Machine-learning estimates, not calculations

According to ML-estimated HSE06, the Be-Zr pair ($\mathrm{Be_{C}}$–$\mathrm{Zr_{C}}$) in cubic diamond (C) (remark: shallow levels aren't counted) has a (−/0) charge transition level below the CBM of 1.39 eV. According to ML-predicted HSE06, the Si-vacancy pair ($\mathrm{Si_{In}}$–$\mathrm{Va_{Ga}}$) in InGaZnO$_4$ (space group P2/m, monoclinic) (ordered alloy) (remark: shallow levels aren't counted) has a (+/2+) charge transition level below the CBM of 2.82 eV. At the ML-HSE06 level, the Cu-vacancy pair ($\mathrm{Cu_{Ge}}$–$\mathrm{Va_{Ge}}$) in rutile GeO$_2$ (space group P4$_2$/mnm, tetragonal) (remark: shallow levels aren't counted) shows a (2−/−) charge transition level below the CBM of 1.9 eV. At the ML-estimated HSE06 level, the Sc-Fe pair ($\mathrm{Sc_{Si}}$–$\mathrm{Fe_{i}}$) in zircon (ZrSiO$_4$) (remark: shallow levels aren't counted) shows a (−/0) charge transition level below the CBM of 1.83 eV.